Estimated by a model fitted to DFT

Within ML-predicted r2SCAN, B atom at an interstitial site in charge state +1 in wurtzite AlN is found to have a migration energy of 1.19 eV.
Cu substituting for Al as a nearest neighbour of Re substituting for Al in α-Al2O3 was studied in surrogate HSE06, where its binding energy (attraction positive) for Cu_Al(0) + Re_Al(+4) → Cu_Al–Re_Al(+4) equals 0.37 eV.
Within ML-HSE06, Ge on Hf's site next to K on Zr's site in HfZrO4 (Pc) (an ordered alloy) (remark: shallow levels aren't counted) is found to have a ε(-3/-5) − E_V of 4.82 eV.
Fe replacing a Si atom paired with Sc replacing a Si atom in α-quartz SiO2 (P3221) was studied in surrogate HSE06 (remark: shallow levels aren't counted), where its transition level for +1/0 relative to the VBM equals 0.65 eV.
The first-neighbour pair formed by substitutional Mg on the Ga site and a single Ga interstitial in β-Ga2O3 was studied in ML-estimated HSE06, where its binding energy (positive if they attract) (Mg_Ga(-1) + Ga_i(+3) → Mg_Ga–Ga_i(+2)) equals 2 eV.
Na at a Ga site next to Ta at a Ga site in zinc-blende GaP (F-43m) was studied in estimated HSE06, where its binding energy (Fermi level at mid-gap) equals 1.24 eV.
Ni hopping via vacancies in GaSb (F-43m) (zinc-blende, on Ga's site, paired with a vacancy of Ga, charge +2) was studied in surrogate HSE06, where its hopping barrier for long-range diffusion equals 1.65 eV.
Re_C bound to a nearest-neighbour C vacancy carrying total charge +1 in SiC (3C) was studied in ML-predicted HSE06, where its hopping barrier for long-range diffusion equals 5.54 eV.
Within ML-HSE06, Cl on N's site next to F on N's site in wurtzite GaN (P63mc) is found to have a binding energy in the neutral charge state of 0.82 eV.
Substitutional calcium on the tin sublattice next to a silicon atom occupying an oxygen site in rutile SnO2 was studied in ML-HSE06, where its pair binding energy for a Fermi level at the valence band's top equals 2.89 eV.
An empty Cu lattice site next to the Be-on-Cu substitution in cuprite Cu2O was studied in ML-estimated HSE06, where its reaction energy gain for Be_Cu(+1) + v_Cu(-1) → Be_Cu–v_Cu(0) equals 1.13 eV.
Within estimated HSE06, the K_B substitutional defect paired with S at a site normally held by N at nearest-neighbour distance in BN (F-43m) (remark: shallow levels aren't counted) is found to have a +1/0 ionization level above the VBM of 1.66 eV.
As in place of one In atom next to Ge substituting for In in zinc-blende InP was studied in ML-HSE06, where its binding energy for all-neutral constituents equals 0.13 eV.
Within ML-HSE06, Se at an O site paired with a Si_Hf substitution in monoclinic HfO2 is found to have a binding energy (positive if they attract) (Se_O(0) + Si_Hf(0) → Se_O–Si_Hf(0)) of 1.87 eV.
Within surrogate HSE06, silver on the titanium site next to a V_O vacancy in anatase (TiO2) is found to have a binding energy with pair and constituents neutral of 5.39 eV.
Interstitial Fe atoms [+3] in rock-salt MgO was studied in surrogate r2SCAN, where its long-range migration barrier equals 0.88 eV.
Within surrogate HSE06, Ru_int^+1 in Si (Fd-3m) (diamond-cubic) is found to have a long-range migration barrier of 1.17 eV.
Co on interstitial sites with charge +3 in HfSiO4 (I41/amd) (zircon-type) was studied in ML-predicted r2SCAN, where its rate-limiting migration barrier equals 1.1 eV.
Na on the Ga sublattice adjacent to one Ga atom in place of a host As atom in zinc-blende GaAs was studied in ML-estimated HSE06, where its binding energy at E_F = the conduction band's bottom equals -1.01 eV.
Within ML-predicted HSE06, the Y_In-V_In complex in bixbyite In2O3 (remark: shallow levels aren't counted) is found to have a transition level for +2/+1 relative to the VBM of 0.57 eV.
A Si_Ce substitution next to Si on the Ce site in fluorite CeO2 was studied in surrogate HSE06 (remark: shallow levels aren't counted), where its charge transition level (+1/0) below the conduction band minimum equals 2.57 eV.
P on Si's site next to interstitial C in orthorhombic Si2N2O was studied in surrogate HSE06, where its equilibrium binding energy at mid-gap equals 0.81 eV.
Ag on the Sc sublattice and an interstitial Cl atom on neighbouring sites in bixbyite Sc2O3 was studied in ML-predicted HSE06, where its binding energy (positive if they attract) (Ag_Sc(-2) + Cl_i(+1) → Ag_Sc–Cl_i(-1)) equals 1.34 eV.
The Si_Co–V_Co complex in Co (hcp) was studied in ML-predicted r2SCAN, where its migration enthalpy equals 0.78 eV.